ML estimates for real and hypothetical materials (not calculations)

* Ba2MgPt intermetallic in R3m: ML-r2SCAN+rVV10 predicted electronic band gap 0.00 eV
* Os/4H-SiC(0001) Schottky contact: ML-r2SCAN interface energy 1.93 J m-2
* Hf6Zr4SiSnAu16 in P-3m1: ML-r2SCAN electrical resistivity at 300 K 75 micro-ohm cm
* calcium manganese beryllium phosphide CaMnBeP2 in P-3m1: ML-HSE06 predicted electronic band gap 1.21 eV
* Al(111)/TeO2(101) interface: ML-r2SCAN+rVV10 with HSE06 band edges n-type barrier height 1.50 eV
* MnPd2Ag9 intermetallic in Pbam: ML-r2SCAN plasma frequency ωp 5.70 eV
* potassium magnesium zinc arsenide K2MgZnAs2 in P-4m2: ML-r2SCAN+rVV10 enthalpy of formation -0.72 eV atom⁻¹
* orthorhombic strontium hafnate in Pnma, Co dopant on a Hf site (Co_Hf): ML-r2SCAN with HSE06 band edges (remark: further charges may be stable) transition level ε(1+/0) measured from the VBM 1.19 eV
* BeSbAs in P41212: ML-HSE06 predicted electronic band gap 1.28 eV
* Tl3Sc3PaSe8 in R-3m: ML-r2SCAN+rVV10 enthalpy of formation -1.47 eV atom⁻¹
* aluminum gallium antimonide AlGa4Sb5 in R3m: ML-r2SCAN+rVV10 (remark: without LO-TO splitting) highest optical phonon frequency at Γ 333 cm^-1
* yttrium aluminum phosphide YAlP2 in R3m, Al/Y site exchange, charge: 0: ML-r2SCAN site-exchange energy for two neighboring atoms 1.50 eV
* K2Pd3Se4 in Fddd, Se on K's site: ML-HSE06 (remark: further charges may be stable) transition level ε(1+/0) measured from the VBM 0.46 eV
* SrPbGe2O6 in R3, (11-23) face: ML-r2SCAN surface energy σ 0.75 J m-2
* amorphous boron gallium tin oxide (Ga/(B+Ga+Sn) = 0.34, Sn/(B+Ga+Sn) = 0.1): ML-r2SCAN+rVV10 (remark: a learned potential made the glass) density 3.64 g/cm³
* BiCoS3 in P21/m, (100) surface, from the bulk band edges: ML-r2SCAN+rVV10 ionization potential 5.27 eV
* vanadium palladium oxide V3PdO3 in P4122: ML-r2SCAN+U+rVV10 bulk modulus K 178 GPa
* amorphous Hf28Si43S29: ML-r2SCAN+rVV10 (remark: a learned potential made the glass) density 6.74 g/cm³
* Pt3SeS2 in P42/mmc, migration of the S vacancy, ion charge: -2, path: the easiest: ML-HSE06 on a learned potential's paths barrier height for migration 2.06 eV
* Zr2Pd3Ir intermetallic in P-3m1: ML-r2SCAN bulk modulus K 181 GPa
* a-Ca-Mg-O (cation ratio Ca:Mg = 63:37): ML-r2SCAN (remark: a learned potential made the glass) static relative permittivity εr 12.8
* Zr4ON in I41md, (101) face: an ML model of the study of adsorption in HSE06+D4 (starting from r2SCAN's structures) E_ads(H) from HSE06+D4 -1.45 eV
* Zr5Sb3Se in P63/mcm: ML-r2SCAN enthalpy of formation -0.96 eV atom⁻¹
* amorphous Sn60Ge40 oxide: ML-r2SCAN+rVV10 (remark: a learned potential made the glass) density 5.64 g/cm³